Surrogate-model predictions

We ran ML-predicted r2SCAN+rVV10 on trigonal ZrTe2(0001) deposited on fcc Cu(110) and found that its work per unit area to separate the interface into two free surfaces is 1.2 J m-2.
We ran ML-predicted r2SCAN+rVV10 on the SnO2(101)–Mo(110) interface (remark: this method failed a lab check: a work of adhesion's change between two substrates) and found that its reversible work per unit area to separate the interface into two free surfaces is 3.83 J m-2.